Crystal, Space group, System, Method, Remark, Result
tetragonal zinc beryllium sulfide (ZnBeS2), "I-42d, tetragonal", -, ML-r2SCANh, without LO-TO splitting, ω_max(Γ) 568 cm^-1
orthorhombic La3Bi5O8Br8, "Cmm2, orthorhombic", -, ML-r²SCAN, -, electronic contribution to the dielectric constant from r2SCAN 5.14
"YH2(111) on BeSe(110), coincidence cell 2", -, -, ML-r2SCAN+rVV10 with HSE06 band edges, this method failed a lab check, Schottky barrier Φ_n 0.97 eV
monoclinic lanthanum magnesium cadmium arsenide (La3Mg2Cd9As13), "C2/c, monoclinic", for T = 300 K, ML-r2SCAN+rVV10, -, isotope-pure lattice thermal conductivity (LTC) 1.17 W/(m·K)
amorphous Ge20Se60Te20, -, -, ML-r2SCAN+rVV10, a learned potential made the glass, formation energy -0.08 eV per atom
amorphous In23Ta9Te68, -, -, ML-r2SCAN with HSE06's shift, a learned potential made the glass; this method failed a lab check, predicted E_g (Tauc) 0.90 eV
Bi3TiSbO9, P21, -, ML-HSE06, -, predicted energy band gap 3.97 eV
orthorhombic ordered Ca0.5Ba0.5Cu2, "Immm, orthorhombic", -, ML-r²SCAN, -, bulk elastic modulus 49.5 GPa
monoclinic K-Zn compound K5Zn2, "C2/c, monoclinic", -, ML-r²SCAN, -, Drude plasma frequency 2.34 eV
cubic Ti8ON7, "Fm-3m, cubic", -, ML-r²SCAN, -, heat of formation -2.05 eV per atom
orthorhombic Pd-Cr compound PdCr, "Cmmm, orthorhombic", -, ML-r²SCAN, -, ρ(300 K) 25.7 μΩ·cm
(115)-oriented triclinic ordered Li3Mg0.5Zn3.5O8 surface, "P-1, triclinic", -, ML-RPBE, -, ΔE_H (RPBE) -1.11 eV
hexagonal YPoF, "P6_3/mmc, hexagonal", -, ML-r²SCAN, -, r2SCAN-BTE orientationally averaged lattice thermal conductivity at 300 K in the isotopically pure limit 2.65 W/(m·K)
VN(100)/monolayer WS2, -, -, ML-r2SCAN+rVV10 with HSE06 band edges, this method failed a lab check, Schottky barrier Φ_n 0.30 eV
tetragonal calcium yttrium aluminum germanide (Ca5Y15Al4Ge16), "P4/mmm, tetragonal", -, ML-r²SCAN, -, bulk elastic modulus 69 GPa
orthorhombic barium niobium nitride (Ba6Nb5N5), "Cmcm, orthorhombic", -, ML-r²SCAN, -, Drude plasma frequency 1.87 eV